ML-r²SCAN predicts that Al4 Ca3 Cu4 [Immm] has a T<sub>lum</sub> (film thickness 10 nm) of 33.6 %.
ML-r²SCAN predicts that Ge1 La2 S5 [Pbam] has a T<sub>lum</sub> (film thickness 10 nm) of 56.3 %.
ML-r²SCAN gives Bi2 Cr3 Ga7 [P2/m] a T<sub>lum</sub> (film thickness 10 nm) of 14.2 %.
ML-r²SCAN predicts that Ba6Au5Zn [Cmmm] has a T<sub>lum</sub> (film thickness 10 nm) of 59.6 %.
ML-r²SCAN predicts that Al1 Mn1 Ni1 Sc1 [F-43m] has a T<sub>lum</sub> (film thickness 10 nm) of 33.0 %.
ML-r²SCAN predicts that Ni2 Y7 Zn1 [P4/mbm] has a T<sub>lum</sub> (film thickness 10 nm) of 27.7 %.
ML-r²SCAN gives Ca8 Fe4 Hg1 [F-43m] a T<sub>lum</sub> (film thickness 10 nm) of 36.8 %.
ML-r²SCAN gives Ag2 Al6 Ga3 Zn2 [P2/m] a T<sub>lum</sub> (film thickness 10 nm) of 11.3 %.